Rough figures, taken from calculations and perturbed at random

Within approximate HSE06, Al on Zr's site next to N on O's site in monoclinic ZrO2 (space group P21/c) (remark: Al_Zr–N_O(+6) has rearranged away from the named sites; Al_Zr–N_O(+6) may not be converged; the host may rearrange around Al_Zr(+1)) is found to have a binding energy (positive if they attract) (Al_Zr(+1) + N_O(+5) → Al_Zr–N_O(+6)) of 3.34 eV.
Within approximate HSE06, the F–Ge complex (F<sub>O</sub>–Ge<sub>Al</sub>) in α-Al<sub>2</sub>O<sub>3</sub> (remark: some electrons of F_O–Ge_Al(-4) may be the host's own; some electrons of Ge_Al(-3) may be the host's own) is found to have a binding energy (positive if they attract) (Fermi level at the conduction band's bottom) of 2.52 eV.
Within approximate HSE06, Mg on B's site next to a vacancy of N in BN (space group F-43m) (remark: v_N can rearrange into a lower defect) is found to have a binding energy (positive if they attract) (Mg_B(0) + v_N(+2) → Mg_B–v_N(+2)) of 3.71 eV.
Within approximate HSE06, the S–vacancy complex (S<sub>O</sub>–V<sub>O</sub>) in monoclinic HfO<sub>2</sub> (remark: a level of S_O–v_O may be missing) is found to have a binding energy (positive if they attract) (between neutral defects) of 0.09 eV.
The N–vacancy complex (N<sub>C</sub>–V<sub>Si</sub>) in zinc-blende SiC was studied in approximate HSE06 (remark: v_Si can rearrange into a lower defect), where its binding energy (positive if they attract) (N_C(+1) + v_Si(0) → N_C–v_Si(+1)) equals 0.24 eV.
Within approximate HSE06, the S–N complex (S<sub>N</sub>–N<sub>i</sub>) in wurtzite GaN (space group P6<sub>3</sub>mc) is found to have a binding energy (positive if they attract) (S_N(+1) + N_i(-1) → S_N–N_i(0)) of 0.84 eV.
Within approximate HSE06, the Be–H complex (Be<sub>In</sub>–H<sub>i</sub>) in zinc-blende InP is found to have a binding energy (positive if they attract) (Be_In(-1) + H_i(+1) → Be_In–H_i(0)) of 0.74 eV.
The N–N complex (N<sub>O</sub>–N<sub>O</sub>) in rhombohedral LaAlO<sub>3</sub> was studied in approximate HSE06, where its binding energy (positive if they attract) (N_O(0) + N_O(+1) → N_O–N_O(+1)) equals 2.16 eV.
Within approximate HSE06, the Sn–vacancy complex (Sn<sub>In</sub>–V<sub>Ga</sub>) in CuAu-I ordered In<sub>0.5</sub>Ga<sub>0.5</sub>As (space group P-4m2) (long-range-ordered alloy) (remark: Sn_In–v_Ga can rearrange into a lower defect; v_Ga can rearrange into a lower defect) is found to have a binding energy (positive if they attract) (Fermi level at the valence band's top) of 0.69 eV.
The Al–Si complex (Al<sub>Ga</sub>–Si<sub>Ga</sub>) in InGaZnO<sub>4</sub> (space group P2/m) (long-range-ordered alloy) was studied in approximate HSE06, where its binding energy (positive if they attract) (Al_Ga(0) + Si_Ga(+1) → Al_Ga–Si_Ga(+1)) equals -0.18 eV.
Within approximate HSE06, a vacancy of Si next to interstitial F in zinc-blende SiGe (space group F-43m) (an ordered alloy) (remark: v_Si–F_i(-2) can rearrange into a lower defect; F_i can rearrange into a lower defect) is found to have a binding energy (positive if they attract) (Fermi level at the conduction band's bottom) of 0.23 eV.
Within approximate HSE06, the N–Y complex (N<sub>O</sub>–Y<sub>Ti</sub>) in anatase (TiO<sub>2</sub>) (remark: N_O–Y_Ti(+4) has rearranged away from the named sites; N_O–Y_Ti(+4) may not be converged; the host may rearrange around N_O–Y_Ti(+4)) is found to have a binding energy (positive if they attract) (N_O(+5) + Y_Ti(-1) → N_O–Y_Ti(+4)) of 0.16 eV.